README: all listed values are machine-learned estimates of what the stated method would give and should not be cited as calculations or measurements. Some random noise has been added.

With estimated r2SCAN, the work of separation after relaxation for Au(111)/O-ended delafossite-type PtCoO2(0001) with 6.3e14 atoms/cm² of O between film and substrate (remark: not checked against measurements) is 0.38 J/m².
With exchange and correlation described by estimated r2SCAN, the film-substrate work of separation (including relaxation, with the impurity remaining on the surface where it is more stable) for Cr(110) deposited over S at a dose of 1.2e15 cm^-2 on rutile-type TiO2(100) (remark: not checked against measurements) is about 0.1 J/m².
Evaluating the relaxed separation work (lower of the values for leaving the impurity on the film or on the substrate) for the Cu(001)/N-ended TaN(0001) (tungsten carbide structure) stack with H at 0.12 monolayer coverage between the layers (remark: not checked against measurements) with estimated r2SCAN gives 2.1 J/m2.
The estimated r2SCAN+rVV10 value of the relaxed separation work (lower of the values for leaving the impurity on the film or on the substrate) for a layer of CoAl(110) on a substrate of Mo-ended Mo3Si(001) (A15 structure) with 7.0e14 atoms/cm² of Cl sandwiched between them (remark: this method has passed no lab check, and failed one on pairs that react) is 0.6 J/m².
We consider the Sn(100)-on-CaF2(111) (fluorite structure) interface carrying 1.08 ML of S (remark: this method failed a lab check: a work of adhesion's change between two substrates), for which the estimated r2SCAN+rVV10 relaxed separation energy per unit area is about 0.3 J/m².
The estimated r2SCAN functional places the relaxed separation work (lower of the values for leaving the impurity on the film or on the substrate) for the interface between Sn(100) and B-ended aluminium diboride-type HfB2(0001) containing N at a dose of 6.9e14 cm^-2 (remark: not checked against measurements) at 1.1 J/m2.
The work of separation (relaxed separated slabs minus the joined interface, per unit area, with the impurity on its preferred side) obtained with estimated r2SCAN for FeB-type TiB(210) covered first with C at a dose of 6.4e14 cm^-2 and then with TiN(001) (remark: not checked against measurements) is 1.11 J/m2.
Our estimated r2SCAN+rVV10 estimate of the relaxed separation work for the In(101)/Ta-ended Ta2N(0001) (ε-Fe2N structure) interface with 12.4 atoms of F per square nanometre (remark: this method has passed no lab check, and failed one on pairs that react) is 0.6 J/m2.
Within the estimated r2SCAN approximation, the work of adhesion (energy per area to part the interface into relaxed surfaces, leaving the impurity where the energy is lower) for the Mo(110)/V-ended cubic perovskite-type SrVO3(001) stack with 9.1 atoms of Zr per square nanometre between the layers (remark: not checked against measurements) takes the value 2.7 J/m².
As for Rh(111) on O-ended PdCoO2(0001) (delafossite structure) with 0.57 ML of N where the two meet (remark: this method has passed no lab check, and failed one on pairs that react), the relaxed adhesion energy (work per area to split the interface, minimized over which surface keeps the impurity) with estimated r2SCAN+rVV10 comes out at about 2.16 J/m2.
Estimated r2SCAN work of adhesion (energy per area to part the interface into relaxed surfaces, leaving the impurity where the energy is lower) for an interface holding a sheet density of 4.8e14 F atoms per cm² between AgMg(110) and aluminium diboride-type ScB2(10-11) (remark: not checked against measurements): 1.11 J/m².
Here the relaxed interfacial work of separation for Sb(0001) in contact with RuB2(110) (ruthenium diboride structure) across an interface containing 6.1e14 atoms/cm² of Mg (remark: this method has passed no lab check, and failed one on pairs that react) is given by estimated r2SCAN+rVV10 as about 1.3 J/m2.
When a layer of Mo(110) on a substrate of TaN(001) (rock salt structure) with Cr at 10.4 atoms per nm² sandwiched between them (remark: this method has passed no lab check, and failed one on pairs that react) is treated with estimated r2SCAN+rVV10, the work of separation is 4.07 J/m2.
For the relaxed work of separation (cost per unit area of detaching the film, with the impurity on the more favourable face) of the interface between In(101) and Ti-ended Ti5Si3(0001) (Mn5Si3 structure) containing B impurities at 8.4e14 cm⁻² (remark: not checked against measurements), estimated r2SCAN yields 1.48 J/m².
Method: estimated r2SCAN+rVV10; property: relaxed adhesion energy (work per area to split the interface, minimized over which surface keeps the impurity); structure: B-ended ScB2(0001) (aluminium diboride structure) coated with CoAl(110), with a sheet density of 1.1e15 F atoms per cm² at the boundary (remark: this method has passed no lab check, and failed one on pairs that react); value: about 0.4 J/m2.
According to estimated r2SCAN+rVV10, the relaxed separation work (lower of the values for leaving the impurity on the film or on the substrate) for the In(101)/C-ended W2C(110) (ζ-Fe2N structure) stack with B impurities at 6.3e14 cm⁻² between the layers (remark: this method has passed no lab check, and failed one on pairs that react) equals about 1.4 J/m².
The entry for NiAl(110)/B-ended ZrB2(0001) (aluminium diboride structure) with 13.8 atoms/nm² of H between film and substrate (remark: this method has passed no lab check, and failed one on pairs that react) records the estimated r2SCAN+rVV10 work of separation as 1.06 J/m2.
